* Cu2Mn3V(AsO4)6 (P1): ML-r2SCAN+U average electron effective mass 5.5 m_e